Within ML-r2SCAN, Fe2NiRhIn4 in Amm2 is found to have an absorptance averaged over the solar spectrum in the opaque limit of 41.9 %. Y3Ni2Cu in P-3m1 was studied in ML-r2SCAN, where its absorptance averaged over the solar spectrum in the opaque limit equals 41.3 %. Y3Ta4Ge2Ir6Rh in C2/m was studied in ML-r2SCAN, where its absorptance averaged over the solar spectrum in the opaque limit equals 48.8 %. Within ML-r2SCAN, La2RuZn6 in C2/m is found to have an absorptance averaged over the solar spectrum in the opaque limit of 39.4 %.